Surrogate-model predictions

Pnma NiGe(101) on Pnma Ir2Si(010) by estimated r²SCAN+rVV10 -> work of separation 3.6 J/m²
R-3m RbLaS2(0001) on I4/mcm KInTe2(100) by estimated r²SCAN+rVV10 -> work of separation 0.2 J/m²
CsCl-type TmTl(111) grown on rhombohedral Y2C(0001) by estimated r²SCAN+rVV10 -> work of separation 2 J/m²
bcc Nb(110) grown on tetragonal HfSiS(001) by estimated r²SCAN+rVV10 -> work of separation 2.3 J/m²
Pnma SrCaSi(001) on P21 Te2O5(100) by estimated r²SCAN+rVV10 -> work of separation 3.6 J/m²
R-3m PdCoO2(0001) on P6422 TaSi2(0001) by estimated r²SCAN+rVV10 -> work of separation 5.7 J/m²
rhombohedral KBrO3(11-20) grown on α-BaCu2S2(100) by estimated r²SCAN+rVV10 -> work of separation 0.7 J/m²
orthorhombic Ca2Ga2O5(010) grown on orthorhombic RuP2(010) by estimated r²SCAN+rVV10 -> work of separation 1.4 J/m²
delafossite PtCoO2(0001) grown on body-centered tetragonal In(101) by estimated r²SCAN+rVV10 -> work of separation 4.2 J/m²
tetragonal TiAl3(001) grown on C15 HfMo2(100) by estimated r²SCAN+rVV10 -> work of separation 4.4 J/m²
B2 ErMg(110) grown on α-Pt2Si(100) by estimated r²SCAN+rVV10 -> work of separation 3.6 J/m²
tetragonal Th2N2Te(103) grown on cubic TbNiSb(110) by estimated r²SCAN+rVV10 -> work of separation 1.2 J/m²
Zr(0001) on a ζ-Fe2N-type Mo2C(101) substrate by estimated r²SCAN+rVV10 (remark: this method has passed no lab check, and failed one on pairs that react) -> work of separation 4.6 J/m²
rhombohedral Bi2Te3(0001) grown on rock-salt KH(110) by estimated r²SCAN+rVV10 -> work of separation 0.3 J/m²
tetragonal MnIr(101) grown on orthorhombic Cu3Sn(100) by estimated r²SCAN+rVV10 -> work of separation 3.4 J/m²
tetragonal Ta3B2(100) grown on cubic Ca(111) by estimated r²SCAN+rVV10 -> work of separation 2.3 J/m²
cubic TmMg(110) grown on β-Ta2N(11-2-1) by estimated r²SCAN+rVV10 -> work of separation 3.1 J/m²
cubic YPd3(111) grown on trigonal HfTe2(0001) by estimated r²SCAN+rVV10 -> work of separation 1.3 J/m²
tetragonal W5Si3(110) grown on GaSe(0001) [P6_3/mmc] by estimated r²SCAN+rVV10 (remark: this method failed a lab check: work of separation) -> work of separation 0.8 J/m²
hexagonal ScB2(10-11) grown on orthorhombic RuSb2(010) by estimated r²SCAN+rVV10 (remark: this method failed a lab check: work of separation) -> work of separation 2 J/m²
P-6m2 LiPd(10-10) on P42/mnm GeO2(100) by estimated r²SCAN+rVV10 (remark: this method failed a lab check: work of separation) -> work of separation 1.2 J/m²
monoclinic LaTaO4(001) grown on rhombohedral MnTiO3(01-12) by estimated r²SCAN+rVV10 -> work of separation 1.4 J/m²
Pm-3m KMgH3(110) on Pbam Ca2SnO4(101) by estimated r²SCAN+rVV10 -> work of separation 0.9 J/m²
β-Ta2N(10-10) grown on hexagonal YCu5(10-10) by estimated r²SCAN+rVV10 -> work of separation 3.2 J/m²